# Properties predicted by machine learning for known or invented materials

ML-r2SCAN+rVV10 predicts that the (0001) GaOBr surface [R-3m] has an ionization energy of 6.99 eV.

ML-DFT-r2SCAN gives Hf2IrRhBi2 [Pm] an electron effective mass m* of 0.087 m_e.